Machine-learning estimates, not calculations

* SiC (space group F-43m), N migration by the vacancy mechanism, 3C, on C's site, paired with a vacancy of C, charge +3: estimated hybrid DFT (HSE06) migration barrier 5.14 eV
* monoclinic ZrO2 (space group P21/c), Lu on Zr's site next to Mg on Zr's site: estimated hybrid DFT (HSE06) E_bind (> 0 is attractive) for n-type limit, EF = Ec -0.27 eV
* m-HfO₂, sodium-for-hafnium substitution paired with a strontium-for-hafnium substitution (Na_Hf–Sr_Hf): ML-hybrid DFT (HSE06) E_bind (> 0 is attractive) for Na_Hf′ + Sr_Hf′′ -> (Na_Hf–Sr_Hf)′′′ 0.73 eV
* wurtzite GaN (space group P6₃mc, #186), hafnium-for-gallium substitution paired with a fluorine interstitial defect (Hf_Ga–Fᵢ): surrogate hybrid DFT (HSE06) (remark: shallow levels aren't counted) (+1/0) CTL above the VBM 0.23 eV
* CdTe (space group F-43m), Ru migration by the interstitial mechanism, zinc-blende, charge +2: surrogate hybrid DFT (HSE06) migration barrier 0.96 eV
* bixbyite In₂O₃, scandium-for-indium substitution paired with an indium vacancy (Sc_In–V_In): estimated hybrid DFT (HSE06) E_bind (> 0 is attractive) for n-type limit, EF = Ec 0.14 eV
* wurtzite ZnO (space group P6₃mc, #186), zinc vacancy paired with a lithium interstitial defect (V_Zn–Liᵢ): estimated hybrid DFT (HSE06) (remark: shallow levels aren't counted) (0/−1) CTL above the VBM 0.41 eV
* monoclinic Ga₂O₃, lanthanum-for-gallium substitution paired with a molybdenum-for-gallium substitution (La_Ga–Mo_Ga): surrogate hybrid DFT (HSE06) E_bind (> 0 is attractive) for La_Ga× + Mo_Ga•• -> (La_Ga–Mo_Ga)•• 0.09 eV